Surrogate-model predictions for real and hypothetical materials (not first-principles results).

ML-HSE06 + spin-orbit coupling run on Ga₀.₈₇₅In₀.₁₂₅N/Ga₀.₄₃₇₅Al₀.₅₆₂₅N, (101̄0) orientation, at the in-plane lattice constant of GaN (remark: this method failed a lab check) finished: Ec(Al₀.₅₆₂₅Ga₀.₄₃₇₅N) - Ec(In₀.₁₂₅Ga₀.₈₇₅N) = 0.9 eV